Estimated by a model fitted to DFT

ML-estimated HSE06 run on silicon, interstitial Be beside Al replacing a Si atom finished: binding energy (positive if they attract) (Al_Si(-1) + Be_i(0) → Al_Si–Be_i(-1)) = 0.19 eV
ML-HSE06 run on α-quartz SiO2, nearest-neighbour configuration of the B_Si substitutional defect and Be at a site normally held by Si finished: binding energy for B_Si(-1) + Be_Si(0) → B_Si–Be_Si(-1) = 1.43 eV
estimated HSE06 run on bulk 2H-WSe2, C on W's site next to Mo on W's site finished: binding energy (positive if they attract) (C_W(-2) + Mo_W(0) → C_W–Mo_W(-2)) = -0.08 eV
estimated HSE06 run on zinc-blende ZnTe, 1NN complex of the Cu interstitial with the F-on-Te substitution finished: charge-neutral pair binding energy = 1.8 eV
ML-estimated HSE06 run on monoclinic ZrO2 (P21/c), empty Zr lattice site adjacent to the O monovacancy finished: binding energy (positive if they attract) (v_O(+1) + v_Zr(-4) → v_O–v_Zr(-3)) = 1.76 eV
ML-HSE06 run on β-Ga2O3, nearest-neighbor pair of interstitial Mn and Al in place of one Ga atom finished: complex binding energy, Al_Ga(0) + Mn_i(+2) → Al_Ga–Mn_i(+2) = -0.02 eV
ML-HSE06 run on bixbyite In2O3, C atom occupying an O site next to Ta in place of one In atom finished: association energy for C_O(+2) + Ta_In(+2) + 3 e⁻ → C_O–Ta_In(+1) = 0.5 eV
ML-estimated HSE06 run on 4H-SiC (P63mc), gold replacing a carbon atom paired with boron substituting for silicon finished: fixed-charge binding energy for Au_C(+2) + B_Si(0) → Au_C–B_Si(+2) = 2.29 eV
ML-HSE06 run on monoclinic HfO2, nearest-neighbour configuration of one Cu atom in place of a host Hf atom and F at a site normally held by O finished: charge-neutral pair binding energy = 5.38 eV
estimated HSE06 run on β-Si3N4, single Ge atom replacing Si as a nearest neighbour of substitutional In on the Si site finished: pair binding energy at total charge -3 = -0.72 eV
estimated HSE06 run on h-BN (P63/mmc), Ti_B-Na_i complex finished: stabilization energy of the pair in Ti_B(0) + Na_i(+1) → Ti_B–Na_i(+1) = 0.87 eV
ML-estimated HSE06 run on SiGe, ordered as zinc blende (the real alloy is random), Be in place of one Ge atom beside B substituting for Si finished: binding energy evaluated at the valence band's top = -0.61 eV
surrogate HSE06 run on 2H-MoS2, Se_S-Sr_Mo complex finished: reaction energy gain for Se_S(0) + Sr_Mo(-1) → Se_S–Sr_Mo(-1) = 0.08 eV
ML-predicted HSE06 run on crystalline InGaZnO4, with Ga and Zn ordered in rows, W on Ga's site next to Y on Zn's site finished: binding energy with the Fermi level at mid-gap = -0.74 eV
surrogate HSE06 run on zinc-blende GaAs, Ni substituting for Ga beside Mo in place of one Ga atom finished: energy lowering upon pairing, Mo_Ga(0) + Ni_Ga(-1) → Mo_Ga–Ni_Ga(-1) = 0.07 eV
ML-predicted HSE06 run on wurtzite AlN, Sb at a site normally held by Al adjacent to the Li-on-Al substitution finished: energy released by the reaction Li_Al(-2) + Sb_Al(0) → Li_Al–Sb_Al(-2) = 0.39 eV
ML-HSE06 run on wurtzite GaN (P63mc), C_N-C_i pair finished: binding energy for C_N(-1) + C_i(+1) → C_N–C_i(0) = 1.61 eV
ML-HSE06 run on fluorite CaF2, nearest-neighbor pair of a K_i interstitial and a Zr atom occupying a Ca site finished: binding energy (positive if they attract) (Zr_Ca(+2) + K_i(+1) → Zr_Ca–K_i(+3)) = -0.61 eV
surrogate HSE06 run on germanium, complex of a Na interstitial and an O interstitial finished: binding energy (positive if they attract) (Na_i(+1) + O_i(0) → Na_i–O_i(+1)) = 0.37 eV
surrogate HSE06 run on antiferrodistortive SrTiO3, C on Sr's site next to W on Ti's site finished: binding energy (positive if they attract) (C_Sr(+3) + W_Ti(+2) → C_Sr–W_Ti(+5)) = 0.19 eV
ML-estimated HSE06 run on zinc-blende GaSb, Cl_i-F_i complex finished: binding energy when E_F lies at the conduction band's bottom = 0.1 eV
surrogate HSE06 run on rock-salt MgO, Al on Mg's site next to Zr on Mg's site finished: E_B (neutral) = 0.38 eV
ML-HSE06 run on zinc-blende GaP (F-43m), substitutional germanium on the gallium sublattice paired with zinc on the gallium site finished: pair binding energy for a Fermi level at the conduction band's bottom = 0.36 eV
estimated HSE06 run on rutile GeO2, O at an interstitial site and the C_O substitutional defect on neighbouring sites finished: binding energy associated with C_O(+2) + O_i(0) → C_O–O_i(+2) = 3.44 eV